* In₀.₈₁₂₅Al₀.₁₈₇₅As₀.₆₂₅P₀.₃₇₅/InP on In₀.₇₅Al₀.₂₅As(001): ML-HSE06 + SOC (remark: this method failed a lab check) valence band offset ΔEv (positive if lower in the second layer) 0.15 eV
* Zn₀.₈₁₂₅Cd₀.₁₈₇₅S₀.₈₇₅Te₀.₁₂₅/In₀.₂₅Al₀.₃₁₂₅Ga₀.₄₃₇₅As₀.₂₅Sb₀.₇₅ on GaAs(001): ML-HSE06 + SOC (remark: this method failed a lab check) valence band offset ΔEv (positive if lower in the second layer) -1.83 eV
* AlGaN₂(10-10) contacted by YIn: ML-r²SCAN interfacial energy -0.06 J m⁻²
* Fe(OBr)F in P2₁2₁2₁, orthorhombic: ML-r²SCAN+U predicted E_gap 0.28 eV
* Ag₂BeSiS₄ in I-42m, tetragonal, silicon-site vacancy (V_Si): ML-r²SCAN with HSE06 band edges (remark: further charges may be stable) (0/1-) level relative to the valence band maximum 1.14 eV
* UIr₂Sn(21-30) surface in P6₃/mmc, hexagonal: ML-RPBE DFT-RPBE adsorption energy E_ads of Cl -1.53 eV
* a-Si–O–N (35.9 at.% Si, 48.7 at.% O and 15.4 at.% N): an ML model of a learned potential mass density (ρ) 2.46 g/cm^3
* a-GeSiTe (atomic ratio Ge:Si:Te = 35:29:36): ML-r²SCAN with HSE06's shift (remark: a learned potential made the glass; this method failed a lab check) predicted Tauc band gap 0.62 eV
* Fe₂AlRhO₆(110) surface in Fm-3m, cubic: ML-r²SCAN surface energy γ 1.58 J m⁻²
* Mg₃Be₉Te₂Se₁₀ in P-6m2, hexagonal, fluorine replacing selenium (F_Se), growth conditions most conducive to defect formation: ML-r²SCAN+rVV10 with HSE06 band edges (remark: further charges may be stable) energy of defect formation with the Fermi level at the gap centre 1.71 eV
* AgNb₃O₈ in P2₁/c, monoclinic: ML-r²SCAN directionally averaged lattice thermal conductivity κl at 300 K for a monoisotopic composition (Peierls–Boltzmann equation, r2SCAN) 1.71 W/m·K
* IrSiO₄ in I4₁/amd, tetragonal, oxygen-site vacancy (V_O): ML-HSE (remark: further charges may be stable) (1+/0) level relative to the valence band maximum 0.52 eV
* a-LiSiTe (atomic ratio Li:Si:Te = 57:12:31): ML-r²SCAN+rVV10 (remark: a learned potential made the glass) tensile modulus 34.7 GPa
* In₀.₃₁₂₅Al₀.₆₈₇₅As₀.₅₆₂₅Sb₀.₄₃₇₅/AlGaSb (Al fraction 0.1875) on Al₀.₅₆₂₅Ga₀.₄₃₇₅Sb(001): ML-HSE06 + SOC (remark: this method failed a lab check) conduction band offset ΔEc (positive if lower in the first layer) 0.02 eV
* PdPb₆Se₅O₂ in P6₃/mmc, hexagonal, Pd/O site exchange, charge: 0: ML-r²SCAN energy required to interchange two atoms on nearby lattice sites 1.78 eV
* Ti5P3Bi in P63/mcm, (0001) surface: ML-r²SCAN surface energy γ 0.99 J m⁻²